Formula, Functional, Remark, Conduction band offset ΔEc (positive if lower in the first layer) [eV]
"KNbO3/Ba0.5Sr0.5GeO3 interface, strained to KNbO3 (001)", an ML model of a dielectric-dependent hybrid+SOC, this method failed a lab check, -1.13
"BiSc0.5In0.5O3/Ca0.5Pb0.5Hf0.75Ti0.25O3 interface, strained to KTaO3 (001)", an ML model of a dielectric-dependent hybrid+SOC, this method failed a lab check, 0.03
"Ba0.5Ca0.5HfO3/LaScO3 interface, strained to Ba0.5Sr0.5ZrO3 (001)", an ML model of a dielectric-dependent hybrid+SOC, this method failed a lab check, 0.55
"KTaO3/SrSn0.25Ti0.75O3 interface, strained to YLuO3 (001)", an ML model of a dielectric-dependent hybrid+SOC, this method failed a lab check, 0.05
"BaZr0.25Ti0.75O3/La0.5Y0.5Al0.25Sc0.75O3 interface, strained to La0.5Bi0.5ScO3 (001)", an ML model of a dielectric-dependent hybrid+SOC, this method failed a lab check, 2.84
"LaInO3/SrZr0.5Sn0.5O3 interface, strained to La0.5Bi0.5Al0.5Sc0.5O3 (001)", an ML model of a dielectric-dependent hybrid+SOC, this method failed a lab check, 1.04
"β-Al1.5In0.25Ga0.25O3/β-AlGaO3 interface, strained to β-Al0.5Ga1.5O3 (001)", an ML model of a dielectric-dependent hybrid+SOC, this method failed a lab check, 0.05
"KTaO3/Ba0.5Sr0.5TiO3 interface, strained to KTaO3 (001)", an ML model of a dielectric-dependent hybrid+SOC, this method failed a lab check, -0.11
"LaScO3/LaYO3 interface, strained to PbHf0.25Sn0.75O3 (001)", an ML model of a dielectric-dependent hybrid+SOC, this method failed a lab check, 0.69
BiInO3/Sr0.5Pb0.5HfO3 on AgTaO3(001), an ML model of a dielectric-dependent hybrid+SOC, this method failed a lab check, 0.48
"SrSn0.25Ti0.75O3/SrTiO3 interface, strained to PbTiO3 (001)", an ML model of a dielectric-dependent hybrid+SOC, this method failed a lab check, -0.06
"Ba0.5Pb0.5Hf0.75Ti0.25O3/KNbO3 interface, strained to KTaO3 (001)", an ML model of a dielectric-dependent hybrid+SOC, this method failed a lab check, -1.39
"BiLuO3/Ba0.5Pb0.5SnO3 interface, strained to Ba0.5Ca0.5ZrO3 (001)", an ML model of a dielectric-dependent hybrid+SOC, this method failed a lab check, -1.61
K0.5Ag0.5TaO3/LaScO3 on AgTaO3(001), an ML model of a dielectric-dependent hybrid+SOC, this method failed a lab check, 2.53
"AgTa0.5Nb0.5O3/Ba0.5Sr0.5TiO3 interface, strained to SrTiO3 (001)", an ML model of a dielectric-dependent hybrid+SOC, this method failed a lab check, 0.19
"CaZr0.5Sn0.5O3/Ba0.5Ca0.5Sn0.75Ti0.25O3 interface, strained to YScO3 (001)", an ML model of a dielectric-dependent hybrid+SOC, this method failed a lab check, -1.52